# Properties predicted by machine learning (not first-principles results)

ML-r2SCAN+rVV10 gives R-3m Ba3Nb2O8(0001) on P63mc ZnO(0001)A, fit 3 (remark: this method failed a lab check) an ideal work of separation of 1.55 J/m^2.
ML-r2SCAN+rVV10 predicts that amorphous Zr₁₆Te₁₂Ti₅.₃O₆₆.₇ (remark: a learned potential made the glass) has a volumetric mass density of 5.15 g/cm^3.